{"compound": "C14H9CuNO5", "space_group": "P21", "method": "ML-r2SCAN+rVV10", "electron DOS effective mass [m_0]": 15.0}
{"compound": "monoclinic Ba3Si4P6", "space_group": "P21/m", "method": "ML-r²SCAN", "electron DOS effective mass [m_0]": 0.62}
{"compound": "monoclinic Zn2PuC3F14", "space_group": "C2/m", "method": "ML-r2SCAN+rVV10", "electron DOS effective mass [m_0]": 18.5}
{"compound": "trigonal SnMg2Cl6", "space_group": "P-31m", "method": "ML-r2SCAN+rVV10", "electron DOS effective mass [m_0]": 2.22}
{"compound": "monoclinic MnSb4O8", "space_group": "C2/m", "method": "ML-r2SCAN+U", "electron DOS effective mass [m_0]": 1.53}
{"compound": "Zn2PdF6", "space_group": "C2/c", "method": "ML-r²SCAN", "electron DOS effective mass [m_0]": 10.9}
{"compound": "MgCo2Al6O12", "space_group": "I41/amd", "method": "ML-r2SCAN+U+rVV10", "electron DOS effective mass [m_0]": 3.9}
{"compound": "C5H8N4OSe", "space_group": "P21/c", "method": "ML-r2SCAN+rVV10", "electron DOS effective mass [m_0]": 6.3}
{"compound": "monoclinic V4FeMnO12", "space_group": "C2", "method": "ML-r2SCAN+U", "electron DOS effective mass [m_0]": 5.3}
{"compound": "monoclinic WYBaKO6", "space_group": "C2", "method": "ML-r2SCAN+U", "electron DOS effective mass [m_0]": 1.76}
{"compound": "triclinic C7H10Al3FNO12P3", "space_group": "P-1", "method": "ML-r2SCAN+rVV10", "electron DOS effective mass [m_0]": 11.8}
{"compound": "triclinic Pb2CaSrN4O12", "space_group": "P1", "method": "ML-r²SCAN", "electron DOS effective mass [m_0]": 5.1}
{"compound": "orthorhombic AlZnBa2F9", "space_group": "Pnma", "method": "ML-r²SCAN", "electron DOS effective mass [m_0]": 0.56}
{"compound": "orthorhombic Ag4Ni4Y7LaO20", "space_group": "Pbcm", "method": "ML-r2SCAN+U", "electron DOS effective mass [m_0]": 3.4}
{"compound": "orthorhombic Ce5Ba6OS15", "space_group": "C2221", "method": "ML-r²SCAN", "electron DOS effective mass [m_0]": 29}
{"compound": "cubic HfRuFeTa", "space_group": "F-43m", "method": "ML-r²SCAN", "electron DOS effective mass [m_0]": 1.33}